Output of a DFT surrogate for materials that may not exist

Crystal & Functional & Remark & Static relative permittivity ε$_r$ \\
\hline
amorphous Ta81La16Si3 oxide & ML-r2SCAN meta-GGA & a learned potential made the glass & 18.8 \\
non-crystalline 76ZrO$_2$·11.7Nb$_2$O$_5$·12.3HfO$_2$ & ML-r2SCAN meta-GGA & a learned potential made the glass & 23.6 \\
amorphous Sr50H50 at 1.778 g/cm³ & ML-r2SCAN meta-GGA & a learned potential made the glass & 12.0 \\
non-crystalline 44SnO$_2$·35SiO$_2$·21WO$_3$ & ML-r2SCAN meta-GGA & a learned potential made the glass & 8.7 \\
non-crystalline Bi$_{24}$P$_8$Te$_{62}$S$_6$ & ML-r2SCAN meta-GGA & a learned potential made the glass & 35.6 \\
non-crystalline 76Al$_2$O$_3$·24In$_2$O$_3$ & ML-r2SCAN meta-GGA & a learned potential made the glass & 10.3 \\
amorphous Ge26Sb16Te58 & ML-r2SCAN meta-GGA & a learned potential made the glass & 38.8 \\
non-crystalline Si$_{0.5}$Y$_{0.33}$Al$_{0.17}$O$_{0.618}$N$_{0.755}$ & ML-r2SCAN meta-GGA & a learned potential made the glass & 12.5 \\
non-crystalline 58.7Al$_2$O$_3$·36.5SiO$_2$·4.8CaO & ML-r2SCAN meta-GGA & a learned potential made the glass & 7.50 \\
non-crystalline La$_{0.81}$Al$_{0.19}$O$_{0.83}$N$_{0.447}$ & ML-r2SCAN meta-GGA & a learned potential made the glass & 26.6 \\
non-crystalline 51SnO$_2$·30TeO$_2$·19SiO$_2$ & ML-r2SCAN meta-GGA & a learned potential made the glass & 12.8 \\
non-crystalline ZnO$_{0.439}$N$_{0.374}$ & ML-r2SCAN meta-GGA & a learned potential made the glass & 14.1 \\